tetragonal NiFeGaO4 (space group #91) was studied in ML-r2SCAN+U and HSE06, where its optical permittivity ε_opt equals 4.50. Within ML-r2SCAN+rVV10, BaSr2SnSe4 (space group Imma) (at 300 K) is found to have a kL (no isotope scattering) of 1.57 W m-1 K-1. Within ML-r2SCAN with hybrid band edges, the a-HfO2/AlGaAs2 insulator-semiconductor interface (remark: a learned potential made the glass; this method failed a lab check) is found to have a conduction-edge offset (barrier for electrons) of 1.33 eV. amorphous Y64Al36 oxide was studied in ML-r2SCAN+rVV10 (remark: a learned potential made the glass), where its Young modulus equals 117 GPa. Within ML-r2SCAN+rVV10, amorphous Te34Ta30Se36 (remark: a learned potential made the glass) is found to have a Young modulus of 34.8 GPa. Within ML-r2SCAN+U, SrNb4O9 (space group P4/n) (remark: without LO-TO splitting) is found to have an ω_max(Γ) of 876 cm-1. a Mg3La contact on 4H-SiC(0001) was studied in ML-r2SCAN with HSE06 band edges (remark: this method failed a lab check), where its Schottky barrier height for electrons equals 1.09 eV. Within ML-r2SCAN+rVV10, GeAsSe glass (atomic ratio Ge:As:Se = 5:41:54) (remark: a learned potential made the glass) is found to have an energy of formation ΔEf of -0.05 eV atom⁻¹. SiAsSbTe glass (atomic ratio Si:As:Sb:Te = 6:29:7:58) was studied in an ML model of a learned potential, where its density equals 5.32 g/cm³. orthorhombic La2Ag4Pb5 (space group #71) was studied in ML-DFT (r2SCAN), where its E_f equals -0.30 eV atom⁻¹. orthorhombic MnTiS3 (space group #64) was studied in ML-DFT (r2SCAN), where its total (electronic + ionic) dielectric constant equals 50.0. Ga-site Ni in hexagonal GaN (space group #186) was studied in an ML model of the study of a defect (r2SCAN, against HSE06's band edges) (remark: further charges may be stable), where its defect formation energy (DFE) with EF at the center of the band gap, under defect-favoring growth conditions equals 3.33 eV. Within ML-r2SCAN+U, monoclinic CaMo2O2(PO4)2 (space group #15) is found to have an effective mass of electrons of 1.27 mₑ. Within ML-DFT (r2SCAN), a neutral As vacancy in tetragonal CaSbAs (space group #129) (As-rich) is found to have a ΔEf of 0.64 eV. Within ML-DFT (r2SCAN), Mn and Li on each other's sites in orthorhombic LiMnO4 (space group #63) (charge: 0) is found to have a swap energy ΔE_swap for two nearby atoms of 2.96 eV. Within ML-DFT (r2SCAN), the (130) surface of La4CuN2 (space group Cmcm) is found to have a work function φ of 2.52 eV. Within ML-r2SCAN+rVV10, monoclinic SnMoO2 (space group #12) is found to have an estimated electronic band gap of 0.00 eV. Within ML-r2SCAN+rVV10 with HSE06 band edges, a Tl(0001)/Zr-terminated SrZrO3(010) stack is found to have a Schottky barrier height for electrons of 1.75 eV. orthorhombic C18H20Rh4 (space group #60) was studied in ML-r2SCAN+rVV10, where its effective mass of electrons equals 1.71 mₑ. monoclinic Ba4SrFeTa2O12 (space group #8) was studied in ML-r2SCAN+U, where its estimated electronic band gap equals 0.93 eV. Within ML-DFT (r2SCAN), La5Au4Mn (space group P4/mmm) is found to have a bulk modulus of 64 GPa. Ir(111) (Fm-3m) on Cu3TaSe4(100) (P-43m) was studied in ML-r2SCAN+rVV10 (remark: this method failed a lab check), where its work of separation equals 1.36 J/m2. monolayer MoSe2/Ti(10-11) was studied in ML-r2SCAN+rVV10, where its rigid work of separation equals 2.52 J/m2. Within ML-DFT (r2SCAN), orthorhombic BaCo2O4 (space group #40) is found to have an estimated electronic band gap of 0.83 eV. The (151) surface of MgGa2Co2Ni10 (space group Cmmm) was studied in ML-DFT (r2SCAN), where its work function φ equals 4.60 eV. Within ML-DFT (r2SCAN), orthorhombic La4RhGe3 (space group #25) is found to have an estimated electronic band gap of 0.00 eV. Cr3Sb in contact with a-Al2O3 was studied in ML-DFT (r2SCAN) (remark: a learned potential made the glass; this method failed a lab check), where its gate electrode EWF equals 4.34 eV. Within ML-r2SCAN+rVV10, amorphous Sr68Nb32 oxide (remark: a learned potential made the glass) is found to have a Young modulus of 57 GPa. Within ML-DFT (r2SCAN), orthorhombic Sc3Zn2Sb (space group #65) is found to have a modulus of elasticity in shear of 39.5 GPa. Within ML-r2SCAN+rVV10, amorphous Si72P28 oxide (remark: a learned potential made the glass) is found to have a density of 2.31 g/cm³. Within ML-DFT (r2SCAN), HfZr2N4 (space group P4122) is found to have an estimated electronic band gap of 1.22 eV. Within ML-r2SCAN, quasi-harmonic to first order, monoclinic Sc2Al2Si3 (space group #12) is found to have a direction-averaged linear expansion coefficient αL(300 K) computed with the r2SCAN functional of 10.3 ppm/K.